This document contains no calculations or measurements, only machine-learned estimates of what each named method would give. Some random noise has been added.

The best-site segregation energy that ML-predicted r2SCAN meta-GGA assigns to interstitial ruthenium sitting between the GdSi2 film and the Si(001) surface (remark: an idealized interface) is -3.4 eV.
Our ML-predicted r2SCAN meta-GGA estimate of the segregation energy per atom (most stable interface position minus a position inside the semiconductor) for Ti3Sb (relaxed from COD 1531827) on Si(001) with one gallium atom in place of a host Si atom at the interface (remark: an idealized interface) is -1.3 eV.
For a system consisting of gallium on the Si sublattice placed at the ScZn-on-Si(001) interface (remark: an idealized interface), the ML-predicted r2SCAN meta-GGA best-site segregation energy (interface minus semiconductor interior) is -1.11 eV.
The ML-predicted r2SCAN meta-GGA result for the interfacial segregation energy (energy at the preferred interface site, taking the semiconductor interior as zero) of the BaSi6/Si(001) heterointerface hosting the Fe_i defect (remark: an idealized interface) is -0.6 eV.
The segregation energy (final minus initial energy as the dopant leaves the semiconductor interior for the best interface site) that ML-predicted r2SCAN meta-GGA assigns to substitutional selenium on the Si site at the interface between CaGe (CrB type) and SiGe(001) (remark: an idealized interface) is -1.3 eV.
Note on the Ru2Si (Co2Si type)/Ge(111) interface with aluminum occupying one Ge site (remark: an idealized interface): minimum segregation energy (interface minus semiconductor interior, at the most favourable site) with ML-predicted r2SCAN meta-GGA is -1.4 eV.
Note that the ML-predicted r2SCAN meta-GGA dopant segregation energy (positive if the dopant prefers the semiconductor interior to every interface site) for phosphorus on the Si sublattice at the interface that Si(111) forms with Ag3Sb (remark: an idealized interface) is about -0.92 eV.
For a system consisting of one fluorine atom in an interstitial position at the ZrGe (FeB type)/Si(111) interface (remark: an idealized interface), the ML-predicted r2SCAN meta-GGA interfacial dopant segregation energy is -1.4 eV.
